Estimates for ideal, clean interfaces

Cmcm Hf3AlN(010) on R-3 CaSnO3(10-14) | surrogate r²SCAN+rVV10 (remark: this method failed a lab check: work of separation) | work of separation: 3.34 J/m²
hexagonal zirconium(10-10)/orthorhombic silver sulfate (111) stack | surrogate r²SCAN+rVV10 (remark: this method failed a lab check: work of separation) | work of separation: 3.54 J/m²
fcc platinum(111)/tetragonal HgCdTe2(001) [zincblende (100)] stack | surrogate r²SCAN+rVV10 (remark: this method failed a lab check: work of separation) | work of separation: 1.23 J/m²
monoclinic ditellurium pentoxide (001)/monoclinic zinc metasilicate (100) stack | surrogate r²SCAN+rVV10 | work of separation: 1.08 J/m²
corundum-type indium oxide (11−20)/CuZn(110) interface | surrogate r²SCAN+rVV10 (remark: this method failed a lab check: a work of adhesion's change between two substrates) | work of separation: 1.3 J/m²
Pmmn RuB2(001) on R-3m Ba3P2O8(0001) | surrogate r²SCAN+rVV10 (remark: this method failed a lab check: work of separation) | work of separation: 1.36 J/m²
bcc potassium(100)/cubic LaRu2(100) stack | surrogate r²SCAN+rVV10 | work of separation: 1.07 J/m²
P-62m TaN(11-20) on Fm-3m NaF(100) | surrogate r²SCAN+rVV10 (remark: this method failed a lab check: work of separation) | work of separation: 0.27 J/m²